Learned estimates of DFT results

crystal	symmetry	case	theory	remark	result
CuSc5S8	F-43m	-	ML-DFT-r2SCAN	-	bulk modulus 79 GPa
orthorhombic GePtSe	Pca2₁	Br dopant on a Se site	ML-DD-RSH-CAM	further charges may be stable	transition level above valence band (+1/0) 0.7 eV
triclinic Cs₂S₂SiTe₂Zn	P1̄	-	ML-r2SCAN+rVV10	-	bulk modulus 15 GPa
cubic ordered Cd₀.₇₅Zn₀.₂₅S	P4̄3m	B dopant on a Zn site	ML-r2SCAN with HSE06 band edges	further charges may be stable	transition level above valence band (0/-1) 2.6 eV
amorphous Si60Sc18Y12Ti10 oxide	-	-	an ML model of a learned potential	-	density 2.9 g/cm³
orthorhombic La₂PtZn	Cmcm	-	ML-DFT-r2SCAN	-	energy of formation -0.8 eV per atom
orthorhombic calcium metavanadate	Pbcn	Ca–V antisite pair, charge: 0	ML-DFT-r2SCAN	-	energy to exchange two nearby atoms 3.3 eV
cubic iridium triarsenide	Im3̄	Ge dopant on an As site, growth conditions giving the lowest defect formation energy	ML-r2SCAN with HSE06 band edges	further charges may be stable	formation energy with Fermi level in mid gap -0.5 eV
HfZn₂ in contact with α-Ga₂O₃(112̄0)	-	-	ML-DFT-r2SCAN	-	interface energy -3.0 J/m²
NbIr₃(100) [Pm3̄m] on a ScPtSb(100) [F4̄3m] substrate	-	-	ML-r2SCAN+rVV10	this method failed a lab check	work of separation 3.3 J/m²
KTbTe2	R-3m	-	ML-DFT-HSE06	-	electronic permittivity 5.8
orthorhombic As₄Hf₃MgSb₂	Pmn2₁	-	ML-DFT-r2SCAN	-	bulk modulus 94 GPa